# Machine-learning estimates for materials that may not exist (not first-principles results)

film of orthorhombic Ir₃Si₄(100) on monoclinic PrCuS₂(001) | ML-r2SCAN+rVV10 with HSE06 band edges (remark: this method failed a lab check; 4f levels left out) | ΦBn 0.85 eV
film of orthorhombic Cu₃Ge(100) on cubic BAs(110) | ML-r2SCAN+rVV10 with HSE06 band edges (remark: this method failed a lab check) | ΦBn 1.34 eV
film of TaN(101̄1) [P6̄2m] on tetragonal Cu₂CdSnS₄(103) | ML-r2SCAN+rVV10 with HSE06 band edges (remark: this method failed a lab check) | ΦBn 0.26 eV
film of cubic LaSb(100) on trigonal La₂O₂S(0001) | ML-r2SCAN+rVV10 with HSE06 band edges (remark: this method failed a lab check) | ΦBn 1.31 eV
film of hexagonal Co(0001) on cubic C(100) | ML-r2SCAN+rVV10 with HSE06 band edges (remark: this method failed a lab check) | ΦBn 4.34 eV
P4/mmm Ba2Nb5O9(001) on Fm-3m CaSe(100) | ML-r2SCAN+rVV10 with HSE06 band edges (remark: this method failed a lab check) | ΦBn 1.36 eV
film of TaN(101̄0) [P6̄2m] on orthorhombic Ba₂ZnBi₂(010) | ML-r2SCAN+rVV10 with HSE06 band edges (remark: this method failed a lab check) | ΦBn 0.12 eV
P6/mmm YB2(11-20) on Pm-3m CsCl(110) | ML-r2SCAN+rVV10 with HSE06 band edges (remark: this method failed a lab check) | ΦBn 1.77 eV